Estimated by a model fitted to DFT

4H-SiC, vanadium dopant on a carbon site neighboring a phosphorus dopant on a carbon site / ML-estimated HSE06 (remark: shallow levels aren't counted) / (1+/0) level relative to the valence band maximum: 2.29 eV
HfO2 [Pca21], Cu migration by the interstitial mechanism, polar orthorhombic, charge 0 / surrogate r2SCAN / migration barrier: 1.24 eV